ML-r²SCAN predicts that ZnSc₄S₇ in P6̄2m has an elastic shear modulus of 34.2 GPa.